| Compound | Functional | Remark | Mean coordination number |
|---|---|---|---|
| amorphous Se-Sb-S (6 at.% Sb and 6 at.% S, balance Se) | ML-r²SCAN+rVV10 | a learned potential made the glass | 2.1 |
| amorphous Al65B24C6In5 | ML-r²SCAN | a learned potential made the glass | 9.5 |
| amorphous Fe-Hf-B (28 at.% Hf and 20 at.% B, balance Fe) | ML-r²SCAN | a learned potential made the glass | 11.8 |
| amorphous Al-N (18 at.% N, balance Al, mass density 2.528 g cm⁻³) | ML-r²SCAN+rVV10 | a learned potential made the glass; the potential biases the coordination | 5.2 |
| amorphous Co-Sc-Ir (13 at.% Sc and 6 at.% Ir, balance Co) | ML-r²SCAN | a learned potential made the glass | 12.4 |
| amorphous Al-Si-Au (32 at.% Si and 13 at.% Au, balance Al) | ML-r²SCAN | a learned potential made the glass | 8.8 |
| amorphous S-Se-Zn (20 at.% Se and 9 at.% Zn, balance S) | ML-r²SCAN+rVV10 | a learned potential made the glass | 2.3 |
| amorphous Se-Sc-Te-Pb (22 at.% Sc, 13 at.% Te and 11 at.% Pb, balance Se) | ML-r²SCAN+rVV10 | a learned potential made the glass | 3.9 |
| amorphous Se-Ge-S (32 at.% Ge and 17 at.% S, balance Se) | ML-r²SCAN+rVV10 | a learned potential made the glass | 2.6 |
| amorphous Ge-Te-S (28 at.% Te and 23 at.% S, balance Ge) | ML-r²SCAN+rVV10 | a learned potential made the glass | 3.0 |
| amorphous Se-Ge-Sn (20 at.% Ge and 4 at.% Sn, balance Se) | ML-r²SCAN+rVV10 | a learned potential made the glass | 2.5 |
| amorphous Co42B36Cr22 | ML-r²SCAN | a learned potential made the glass | 11.8 |
| amorphous Hf-Mo (37 at.% Mo, balance Hf) | ML-r²SCAN | a learned potential made the glass | 12.6 |
| amorphous B-Si-Ga-Ta (19 at.% Si, 16 at.% Ga and 15 at.% Ta, balance B) | ML-r²SCAN | a learned potential made the glass | 8.7 |
| amorphous Se-Sc-Ge (41 at.% Sc and 5 at.% Ge, balance Se) | ML-r²SCAN+rVV10 | a learned potential made the glass | 5.4 |
| amorphous Ta70Fe16B14 | ML-r²SCAN | a learned potential made the glass | 12.2 |
| amorphous Fe-B (42 at.% B, balance Fe, mass density 2.838 g cm⁻³) | ML-r²SCAN+rVV10 | a learned potential made the glass; the potential biases the coordination | 9.2 |
| amorphous Te-As-Se (24 at.% As and 15 at.% Se, balance Te) | ML-r²SCAN+rVV10 | a learned potential made the glass | 2.4 |
| amorphous Se-As-Sn-W (34 at.% As, 14 at.% Sn and 6 at.% W, balance Se) | ML-r²SCAN+rVV10 | a learned potential made the glass | 2.9 |
| amorphous Co-Al (14 at.% Al, balance Co) | ML-r²SCAN | a learned potential made the glass | 12.6 |
| amorphous Al-Ga-Mo (44 at.% Ga and 10 at.% Mo, balance Al) | ML-r²SCAN | a learned potential made the glass | 9.8 |
| amorphous W63Ti23Ni14 | ML-r²SCAN | a learned potential made the glass | 12.8 |
| amorphous Ta-B-W (32 at.% B and 4 at.% W, balance Ta) | ML-r²SCAN | a learned potential made the glass | 11.7 |
| amorphous Ge-Te-Si (40 at.% Te and 19 at.% Si, balance Ge) | ML-r²SCAN+rVV10 | a learned potential made the glass | 3.2 |
| amorphous Fe-Co-Zr-Si (17 at.% Co, 16 at.% Zr and 8 at.% Si, balance Fe) | ML-r²SCAN | a learned potential made the glass | 12.5 |
| amorphous Ti-W (49 at.% W, balance Ti) | ML-r²SCAN | a learned potential made the glass | 12.7 |
| amorphous Ni57Fe20P14Si9 | ML-r²SCAN | a learned potential made the glass | 12.0 |
| amorphous H-Nb-Y (28 at.% Nb and 7 at.% Y, balance H, mass density 2.215 g cm⁻³) | ML-r²SCAN+rVV10 | a learned potential made the glass; the potential biases the coordination | 6.3 |
| amorphous H-Ta-B-Cu (18 at.% Ta, 16 at.% B and 15 at.% Cu, balance H) | ML-r²SCAN | a learned potential made the glass | 8.6 |
| amorphous C46Si30N24 at 2.934 g/cm³ | ML-r²SCAN+rVV10 | a learned potential made the glass; the potential biases the coordination | 3.5 |
| amorphous Si49Te37Se14 | ML-r²SCAN+rVV10 | a learned potential made the glass | 2.9 |
| amorphous C60B30N10 at 2.944 g/cm³ | ML-r²SCAN+rVV10 | a learned potential made the glass; the potential biases the coordination | 3.8 |